Estimated by a model fitted to DFT

I-42d CuGaSe2(110) on I4/mmm Sr2ZnN2(001)
functional: ML-predicted r2SCAN+rVV10
interface separation energy: 0.53 J/m²

Ni(001) coating on YAlO3(001) (orthorhombic perovskite structure)
functional: ML-predicted r2SCAN+rVV10
remark: this method failed a lab check: a work of adhesion's change between two substrates
work of interfacial separation per unit area: 1.76 J/m²

hexagonal YCu5(11-21)/hexagonal CaAgAs(10-10) interface
functional: ML-predicted r2SCAN+rVV10
remark: this method failed a lab check: work of separation
interface separation energy: 2.22 J/m²

fcc Ag(110)/tetragonal Ba2ZnN2(101) interface
functional: ML-predicted r2SCAN+rVV10
remark: this method failed a lab check: work of separation
interface separation energy: 1.02 J/m²

F-43m AgI(110) on Pnnm InS(100)
functional: ML-predicted r2SCAN+rVV10
interface separation energy: 0.15 J/m²

cubic Ir(111)/L12 HfIr3(111) interface
functional: ML-predicted r2SCAN+rVV10
interface separation energy: 6.07 J/m²

orthorhombic Cu2GeTe3(101)/cubic CoSi2(111) interface
functional: ML-predicted r2SCAN+rVV10
interface separation energy: 1.57 J/m²

rutile RuO2(110)/PbFCl-type NdSF(001) interface
functional: ML-predicted r2SCAN+rVV10
remark: this method failed a lab check: work of separation
interface separation energy: 1.18 J/m²

R-3m AgInO2(01-12) on Pmn21 Ag3PS4(100)
functional: ML-predicted r2SCAN+rVV10
interface separation energy: 0.85 J/m²

fcc Cu(110)/cubic BaZrO3(110) interface
functional: ML-predicted r2SCAN+rVV10
remark: this method failed a lab check: work of separation
interface separation energy: 1.33 J/m²

bcc K(100)/C15 YPt2(110) interface
functional: ML-predicted r2SCAN+rVV10
interface separation energy: 0.94 J/m²

L12 NbRh3(100)/mullite-type Bi2Al4O9(001) interface
functional: ML-predicted r2SCAN+rVV10
remark: this method failed a lab check: work of separation
interface separation energy: 1.78 J/m²

cubic SrO(100)/rhombohedral PrAlO3(11-20) interface
functional: ML-predicted r2SCAN+rVV10
interface separation energy: 0.93 J/m²

cubic HfN(100)/C15 PrMg2(111) interface
functional: ML-predicted r2SCAN+rVV10
interface separation energy: 1.84 J/m²

Pm-3m MgAu(110) on P6222 NbGe2(10-10)
functional: ML-predicted r2SCAN+rVV10
interface separation energy: 1.88 J/m²

ilmenite-type CaSnO3(01-12)/hexagonal WSe2(0001) interface
functional: ML-predicted r2SCAN+rVV10
interface separation energy: 0.42 J/m²

P63/mmc Ti(0001) on Pbca HfO2(011)
functional: ML-predicted r2SCAN+rVV10
remark: this method failed a lab check: work of separation
interface separation energy: 2.71 J/m²

F-43m InSb(110) on R-3m RbHoSe2(10-14)
functional: ML-predicted r2SCAN+rVV10
interface separation energy: 0.39 J/m²

P63/mmc Co(0001) on P63/mmc MnBi(10-10)
functional: ML-predicted r2SCAN+rVV10
interface separation energy: 2.38 J/m²

tetragonal Sn(101)/α-Pt2Si(100) interface
functional: ML-predicted r2SCAN+rVV10
interface separation energy: 2.05 J/m²

B2 VTc(100)/orthorhombic BaPd(010) interface
functional: ML-predicted r2SCAN+rVV10
interface separation energy: 1.8 J/m²

body-centered tetragonal In(101)/B2 PrMg(110) interface
functional: ML-predicted r2SCAN+rVV10
interface separation energy: 1.73 J/m²

I-42d MgSiAs2(101) on P42/mnm MgSb2O6(101)
functional: ML-predicted r2SCAN+rVV10
interface separation energy: 1.38 J/m²

P4/mbm Hf3Si2(100) on Cmcm AgCuS(010)
functional: ML-predicted r2SCAN+rVV10
remark: this method failed a lab check: work of separation
interface separation energy: 2.83 J/m²